Crystal & Symmetry & Method & Cohesive energy [eV/atom] \\
\hline
orthorhombic La$_3$NBr$_6$ & Pbca, orthorhombic & ML-r2SCAN+rVV10 & 4.9 \\
trigonal Hf$_3$As$_2$C$_2$ & P$\bar{3}$m1, trigonal & ML-r²SCAN & 6.5 \\
tetragonal Lu$_3$Mg$_4$ & I4/mmm, tetragonal & ML-r²SCAN & 2.9 \\
tetragonal YCoNiGe$_2$ & I$\bar{4}$m2, tetragonal & ML-r²SCAN & 4.9 \\
cubic In$_5$BiAsP$_6$ & I$\bar{4}$3m, cubic & ML-r2SCAN+rVV10 & 3.2 \\
tetragonal TiNbRhIr & I$\bar{4}$m2, tetragonal & ML-r²SCAN & 6.6 \\
tetragonal Ba$_3$YNi$_4$ & P4/mmm, tetragonal & ML-r²SCAN & 3.6 \\
tetragonal Cs$_2$NaReTeBr$_5$ & I4, tetragonal & ML-r2SCAN+rVV10 & 3.3 \\